monoclinic niobium oxyphosphate [Cc], oxygen self-interstitial, in the growth that favours it most; ML-r²SCAN with HSE06 band edges (remark: further charges may be stable); formation energy (E_F = E_g/2) 2.69 eV
orthorhombic AlCuSeS [I2_12_12_1], silicon atom occupying an aluminum lattice site, in the growth that favours it most; ML-r²SCAN with HSE06 band edges (remark: further charges may be stable); formation energy (E_F = E_g/2) 0.89 eV